Surrogate-model predictions

When Ti on Zn's site next to Ti on Zn's site in ZnTe [F-43m] is calculated with ML-hybrid DFT (HSE06) (remark: shallow levels aren't counted), the transition level ε(+/0) measured down from the CBM is 1.41 eV.
We ran ML-estimated DFT (r2SCAN) on platinum hopping between interstitial positions in scandium sesquioxide [Ia-3, #206] (bixbyite, 1+ charge state) and found that its migration barrier is 1.41 eV.
We ran ML-hybrid DFT (HSE06) on substitutional hydrogen adjacent to an interstitial copper atom (H_C–Cu_i) in carbon [Fd-3m, #227] and found that its association energy (energy released on pairing) for H_C′ + Cu_i• → (H_C–Cu_i)× is 3.22 eV.
When an interstitial copper atom adjacent to an interstitial iron atom (Cu_i–Fe_i) in elemental silicon is calculated with ML-hybrid DFT (HSE06), the association energy (energy released on pairing) for Fermi level at the valence band maximum is -0.13 eV.
We ran estimated hybrid DFT (HSE06) on Cd on Ga's site next to La on Ga's site in wurtzite GaN [P63mc] and found that its association energy (energy released on pairing) for Cd_Ga× + La_Ga× → (Cd_Ga–La_Ga)× is 0.33 eV.
When nitrogen on the antimony site adjacent to silicon on the gallium site (NSb–SiGa) in gallium(III) antimonide is calculated with ML-predicted hybrid DFT (HSE06) (remark: shallow levels aren't counted), the transition level ε(+/-) measured down from the CBM is 0.17 eV.
We ran ML-DFT (r2SCAN) on chromium hopping between interstitial positions in indium monophosphide (3+ charge state) and found that its migration barrier is 1.49 eV.
We ran estimated hybrid DFT (HSE06) on N on Si's site next to interstitial H in 4H-SiC [P63mc] (remark: shallow levels aren't counted) and found that its transition level ε(2+/+) measured from the VBM is 1.01 eV.
When scandium on the molybdenum site adjacent to zinc on the molybdenum site (ScMo–ZnMo) in molybdenite (moly disulfide) [P63/mmc, #194] is calculated with surrogate hybrid DFT (HSE06), the association energy (energy released on pairing) for Sc_Mo′ + Zn_Mo× + h⁺ → (Sc_Mo–Zn_Mo)× is 0.65 eV.
When gold hopping between interstitial positions in beryllium monoxide [P63mc, #186] (wurtzite, neutral charge state) is calculated with ML-estimated hybrid DFT (HSE06), the migration barrier is 0.91 eV.
When fluorine on the oxygen site adjacent to strontium on the silicon site (FO–SrSi) in zirconium(IV) silicate [I41/amd, #141] is calculated with ML-hybrid DFT (HSE06) (remark: shallow levels aren't counted), the transition level ε(+/0) measured from the VBM is 1.67 eV.
We ran ML-predicted hybrid DFT (HSE06) on carbon on the oxygen site adjacent to an interstitial fluorine atom (C_O–F_i) in rutile tin(IV) oxide (remark: shallow levels aren't counted) and found that its transition level ε(3+/+) measured from the VBM is 1.77 eV.
We ran ML-predicted hybrid DFT (HSE06) on calcium on the hafnium site adjacent to an interstitial nickel atom (Ca_Hf–Ni_i) in monoclinic hafnium(IV) oxide [P21/c, #14] (remark: shallow levels aren't counted) and found that its transition level ε(-/2-) measured from the VBM is 3.84 eV.
We ran ML-hybrid DFT (HSE06) on substitutional vanadium adjacent to a native germanium interstitial in germanium (remark: shallow levels aren't counted) and found that its transition level ε(+/-) measured from the VBM is 0.63 eV.
We ran ML-estimated hybrid DFT (HSE06) on lithium on the aluminum site adjacent to an interstitial hydrogen atom (Li_Al–H_i) in theta-aluminum(III) oxide [C2/m, #12] and found that its association energy (energy released on pairing) for neutral defects is 5.72 eV.
When arsenic on the silicon site adjacent to an interstitial beryllium atom (As_Si–Be_i) in beta-trisilicon tetranitride is calculated with ML-estimated hybrid DFT (HSE06) (remark: shallow levels aren't counted), the transition level ε(3+/+) measured from the VBM is 1.53 eV.